Within ML-r²SCAN+rVV10, glassy As–B–Te (33 at.% As, 14 at.% B and 53 at.% Te) (remark: a learned potential made the glass) is found to have a formation energy of 0.1 eV/atom.
Within ML-r²SCAN+rVV10, glassy Hf₀.₄₅La₀.₂₁Si₀.₁₈Ta₀.₁₆Ox (remark: a learned potential made the glass) is found to have a formation energy of -3.5 eV/atom.
Within ML-DFT (r2SCAN), a-Co–Zr–B (68 at.% Co, 16 at.% Zr and 16 at.% B) (remark: a learned potential made the glass) is found to have a formation energy of -0.1 eV/atom.
glassy Bi–Se–S (12 at.% Bi, 52 at.% Se and 36 at.% S) was studied in ML-r²SCAN+rVV10 (remark: a learned potential made the glass), where its formation energy equals 0.0 eV/atom.
Within ML-r²SCAN+rVV10, amorphous Ge25As25Se50 (remark: a learned potential made the glass) is found to have a formation energy of -0.1 eV/atom.
Within ML-r²SCAN+rVV10, glassy Te-B-O-N (cation ratio Te:B = 81:19, N/(N+O) = 0.5) (remark: a learned potential made the glass) is found to have a formation energy of -0.7 eV/atom.
Within ML-r²SCAN+rVV10, glassy Ba–Ag–Se (34 at.% Ba, 25 at.% Ag and 41 at.% Se) (remark: a learned potential made the glass) is found to have a formation energy of -1.2 eV/atom.
Within ML-r²SCAN+rVV10, glassy Ge–Sb–Te (12 at.% Ge, 78 at.% Sb and 10 at.% Te) (remark: a learned potential made the glass) is found to have a formation energy of 0.1 eV/atom.
Within ML-r²SCAN+rVV10, glassy In₀.₇Ge₀.₁₆W₀.₁₄Ox (remark: a learned potential made the glass) is found to have a formation energy of -1.9 eV/atom.
Within ML-r²SCAN+rVV10, amorphous Al70La22Fe8 oxide (remark: a learned potential made the glass) is found to have a formation energy of -3.3 eV/atom.
Within ML-r²SCAN+rVV10, glassy Ge–Si–Se (35 at.% Ge, 27 at.% Si and 38 at.% Se) (remark: a learned potential made the glass) is found to have a formation energy of -0.1 eV/atom.
Within ML-r²SCAN+rVV10, amorphous Sb42Sn3Se55 (remark: a learned potential made the glass) is found to have a formation energy of -0.2 eV/atom.
Within ML-DFT (r2SCAN), amorphous Fe53B23Co24 (remark: a learned potential made the glass) is found to have a formation energy of 0.0 eV/atom.
glassy Mg₀.₅₆B₀.₄₄Ox was studied in ML-r²SCAN+rVV10 (remark: a learned potential made the glass), where its formation energy equals -2.8 eV/atom.
Within ML-r²SCAN+rVV10, glassy germanium-tellurium (70 at.% Ge and 30 at.% Te) (remark: a learned potential made the glass) is found to have a formation energy of 0.1 eV/atom.
a-Fe–W–Ca–Si (64 at.% Fe, 11 at.% W, 6 at.% Ca and 19 at.% Si) was studied in ML-DFT (r2SCAN) (remark: a learned potential made the glass), where its formation energy equals 0.1 eV/atom.
glassy As–Se–S (17 at.% As, 49 at.% Se and 34 at.% S) was studied in ML-r²SCAN+rVV10 (remark: a learned potential made the glass), where its formation energy equals 0.1 eV/atom.
amorphous Si54C37H9 at 2.262 g/cm³ was studied in ML-r²SCAN+rVV10 (remark: a learned potential made the glass), where its formation energy equals 0.3 eV/atom.
Within ML-r²SCAN+rVV10, glassy Si-Hf-Ba-O-N (cation ratio Si:Hf:Ba = 84:9:7, N/(N+O) = 0.85) (remark: a learned potential made the glass) is found to have a formation energy of -1.4 eV/atom.
Within ML-r²SCAN+rVV10, glassy ZrSrAlOx (Zr:Sr:Al = 78:11:11) (remark: a learned potential made the glass) is found to have a formation energy of -3.6 eV/atom.
glassy Al–Ge–Te–S (9 at.% Al, 21 at.% Ge, 58 at.% Te and 12 at.% S) was studied in ML-r²SCAN+rVV10 (remark: a learned potential made the glass), where its formation energy equals -0.1 eV/atom.
amorphous Ni90Sc10 oxide was studied in ML-r²SCAN+rVV10 (remark: a learned potential made the glass), where its formation energy equals -1.7 eV/atom.
Within ML-r²SCAN+rVV10, glassy Ge–Sb–Te–Se (51 at.% Ge, 14 at.% Sb, 21 at.% Te and 14 at.% Se) (remark: a learned potential made the glass) is found to have a formation energy of 0.0 eV/atom.
glassy In₀.₇Ga₀.₁Zr₀.₁P₀.₁Ox was studied in ML-r²SCAN+rVV10 (remark: a learned potential made the glass), where its formation energy equals -2.1 eV/atom.
glassy Sc₀.₆₂Ti₀.₃₈Ox was studied in ML-r²SCAN+rVV10 (remark: a learned potential made the glass), where its formation energy equals -3.6 eV/atom.
Within ML-r²SCAN+rVV10, glassy Si-Al-Sr-O-N (cation ratio Si:Al:Sr = 58:33:9, N/(N+O) = 0.48) (remark: a learned potential made the glass) is found to have a formation energy of -2.1 eV/atom.
glassy Ge–As–Te (29 at.% Ge, 20 at.% As and 51 at.% Te) was studied in ML-r²SCAN+rVV10 (remark: a learned potential made the glass), where its formation energy equals 0.1 eV/atom.
Within ML-r²SCAN+rVV10, amorphous Zr41La38Ba15Ge6 oxide (remark: a learned potential made the glass) is found to have a formation energy of -3.5 eV/atom.
glassy Hf₀.₅₁Al₀.₃₅La₀.₁₄Ox was studied in ML-r²SCAN+rVV10 (remark: a learned potential made the glass), where its formation energy equals -3.6 eV/atom.
glassy As–P–Se–S (17 at.% As, 5 at.% P, 74 at.% Se and 4 at.% S) was studied in ML-r²SCAN+rVV10 (remark: a learned potential made the glass), where its formation energy equals 0.0 eV/atom.
amorphous Si77Ca18B5 oxynitride with 56% N was studied in ML-r²SCAN+rVV10 (remark: a learned potential made the glass), where its formation energy equals -1.9 eV/atom.
Within ML-r²SCAN+rVV10, glassy Y₀.₅₁Ta₀.₄₅Ti₀.₀₄Ox (remark: a learned potential made the glass) is found to have a formation energy of -3.5 eV/atom.